{"compound": "KZnF3", "space_group": "Pm-3m", "system": "F_i", "method": "ML-r2SCAN with HSE06 band edges", "remark": "further charges may be stable", "transition level above valence band (+1/0) [eV]": 0.3}
{"compound": "Ta4Nb3WGa16", "space_group": "P222", "method": "ML-DFT (r2SCAN)", "estimated band gap [eV]": 0.0}
{"compound": "Ibam SiS2(010) on Pnma CaH2(100)", "method": "ML-r2SCAN+rVV10", "remark": "this method failed a lab check", "work of separation [J/m²]": 0.2}
{"compound": "KCu3Se2", "space_group": "Pnnm", "method": "ML-DFT (r2SCAN)", "mean lattice thermal conductivity with one isotope of each element at 300 K by the Boltzmann equation in r2SCAN [W/(m K)]": 0.7}
{"compound": "Zr5Ta5RuSe16 (11-1)", "space_group": "P2/m", "method": "ML-r2SCAN+rVV10", "work function [eV]": 4.5}
{"compound": "1L-BiOCl contacted by iron(110)", "method": "ML-r2SCAN+rVV10", "unrelaxed work of separation [J/m²]": 0.6}
{"compound": "CsHg2VO4 (110)", "space_group": "Pbam", "method": "ML-DFT (r2SCAN)", "ionization energy [eV]": 5.1}
{"compound": "LaSbO3", "space_group": "R-3", "method": "ML-DFT (r2SCAN)", "static permittivity": 12}